1. LaRh2BaAs (space group P4/nmm, no. 129): ML-HSE06 hybrid DFT predicted band gap in the presence of spin-orbit coupling 0.00 eV
2. KNaPtF6 (space group P312, no. 149): ML-r2SCANh predicted band gap in the presence of spin-orbit coupling 4.49 eV
3. Nb3SiGeMo3 (space group Pmc21, no. 26): ML-r2SCAN meta-GGA predicted band gap in the presence of spin-orbit coupling 0.00 eV
4. MgPtTiCu (space group F-43m, no. 216): ML-r2SCAN meta-GGA predicted band gap in the presence of spin-orbit coupling 0.00 eV
5. Mg4Al7VP7O33 (space group Cc): ML-HSE06 hybrid DFT predicted band gap in the presence of spin-orbit coupling 3.48 eV
6. Fr2VSiTe2 (space group C2/m, no. 12): ML-r2SCAN+rVV10 predicted band gap in the presence of spin-orbit coupling 0.74 eV
7. Hf2Zr2Co12Ge15 (space group P-6m2): ML-r2SCAN meta-GGA predicted band gap in the presence of spin-orbit coupling 0.00 eV
8. Y4RuIn2 (space group C2/m, no. 12): ML-r2SCAN meta-GGA predicted band gap in the presence of spin-orbit coupling 0.00 eV
9. Mg3Nb2V3Rh16 (space group R3m, no. 160): ML-r2SCAN meta-GGA predicted band gap in the presence of spin-orbit coupling 0.00 eV
10. AgBi2I7 (space group P-1): ML-HSE06 hybrid DFT predicted band gap in the presence of spin-orbit coupling 1.75 eV
11. GeO(IO3)2 (space group Cmc21, no. 36): ML-HSE06 hybrid DFT predicted band gap in the presence of spin-orbit coupling 4.24 eV
12. BaAg2HfO4 (space group I222): ML-r2SCANh predicted band gap in the presence of spin-orbit coupling 2.06 eV
13. Al2SnCl8 (tin(II) tetrachloroaluminate) (space group C2/c, no. 15): ML-HSE06+D3 predicted band gap in the presence of spin-orbit coupling 4.73 eV
14. Na2Au4In3 (space group Cmce): ML-r2SCAN meta-GGA predicted band gap in the presence of spin-orbit coupling 0.00 eV
15. Pr2GePbI2Br2 (space group P-1, no. 2): ML-r2SCAN+rVV10 (remark: 4f levels left out) predicted band gap in the presence of spin-orbit coupling 0.36 eV
16. Cd2Zn2PTe2I (space group Pc, no. 7): ML-HSE06 hybrid DFT predicted band gap in the presence of spin-orbit coupling 1.83 eV
17. Ti2AuAl3 (space group P63/mmc, no. 194): ML-r2SCAN meta-GGA predicted band gap in the presence of spin-orbit coupling 0.00 eV
18. AuGaS2 (space group P21, no. 4): ML-HSE06 hybrid DFT predicted band gap in the presence of spin-orbit coupling 2.18 eV
19. NaAcHf2O6 (space group Imm2): ML-HSE06 hybrid DFT predicted band gap in the presence of spin-orbit coupling 5.65 eV
20. VTa2Pt8 (space group C2/m): ML-r2SCAN meta-GGA predicted band gap in the presence of spin-orbit coupling 0.00 eV
21. Ru5Pd2 (space group P-3m1, no. 164): ML-r2SCAN meta-GGA predicted band gap in the presence of spin-orbit coupling 0.00 eV
22. Sr14TlSn7Pd2S31 (space group Cc): ML-HSE06 hybrid DFT predicted band gap in the presence of spin-orbit coupling 1.50 eV
23. CaNiF6 (space group R-3m, no. 166): ML-HSE06 hybrid DFT predicted band gap in the presence of spin-orbit coupling 3.74 eV
24. In5CoNi7Sn3Ir6 (space group Cm, no. 8): ML-r2SCAN meta-GGA predicted band gap in the presence of spin-orbit coupling 0.00 eV
25. S2CrRu5B2 (space group P4/mbm, no. 127): ML-r2SCAN meta-GGA predicted band gap in the presence of spin-orbit coupling 0.00 eV
26. Cu2TcNiPt3 (space group Fm-3m): ML-r2SCAN meta-GGA predicted band gap in the presence of spin-orbit coupling 0.00 eV
27. Ir5N7 (space group Cm): ML-HSE06 hybrid DFT predicted band gap in the presence of spin-orbit coupling 0.06 eV
28. Y2Mo2Sn (space group P-43m, no. 215): ML-r2SCAN meta-GGA predicted band gap in the presence of spin-orbit coupling 0.00 eV
29. PdGa2S4 (space group P-42m, no. 111): ML-r2SCAN+rVV10 predicted band gap in the presence of spin-orbit coupling 0.54 eV
30. RbSbO3 (space group R-3): ML-HSE06 hybrid DFT predicted band gap in the presence of spin-orbit coupling 4.56 eV
31. SrAu3Si2 (space group C2/m, no. 12): ML-r2SCAN meta-GGA predicted band gap in the presence of spin-orbit coupling 0.00 eV
32. La15In2Ga4P3 (space group Cmmm, no. 65): ML-r2SCAN meta-GGA predicted band gap in the presence of spin-orbit coupling 0.00 eV